Surrogate-model predictions

At the ML-predicted HSE06 level, Cl on O's site next to Sr on La's site in hexagonal La2O3 (remark: shallow levels aren't counted) shows a transition level above valence band (-1/-2) of 5.23 eV.
At the estimated HSE06 level, the K_Zr-V_O complex in monoclinic ZrO2 (remark: shallow levels aren't counted) shows a -2/-3 ionization level above the VBM of 5.14 eV.
At the ML-predicted HSE06 level, a complex of a C atom occupying a Si site and interstitial Si in α-quartz SiO2 (remark: shallow levels aren't counted) shows a ε(0/-1) − E_V of 6.62 eV.
According to estimated HSE06, the Cu_B-N_i complex in zinc-blende BN (remark: shallow levels aren't counted) has a +2/+1 level, VBM-referenced of 0.11 eV.